Surrogate-model predictions

cubic SrMg (100)/CrB-type NiB (010) by surrogate r2SCAN+rVV10 → interfacial work of separation 2.4 J m-2
Fm-3m CoSi2(110) on Pm-3m HfRu(110) by surrogate r2SCAN+rVV10 → interfacial work of separation 4.12 J m-2
hexagonal NdGa2 (0001)/tetragonal ZrO2 (001) by surrogate r2SCAN+rVV10 (remark: this method failed a lab check: work of separation) → interfacial work of separation 1.8 J m-2
Fm-3m CoSi2(110) on P63/mmc Ta3AlC2(0001) by surrogate r2SCAN+rVV10 → interfacial work of separation 4.72 J m-2
hexagonal La (0001)/tetragonal TiAl (101) by surrogate r2SCAN+rVV10 → interfacial work of separation 2.4 J m-2
L12 NbRh3 (100)/rhombohedral CdCN2 (11-20) by surrogate r2SCAN+rVV10 (remark: this method failed a lab check: work of separation) → interfacial work of separation 2.02 J m-2
cubic ScAuSn (100)/monoclinic CuNbO3 (110) by surrogate r2SCAN+rVV10 → interfacial work of separation 1.51 J m-2
Zr (0001) bonded to PbF2 (111) by surrogate r2SCAN+rVV10 (remark: this method failed a lab check: a work of adhesion's change between two substrates) → interfacial work of separation 2.27 J m-2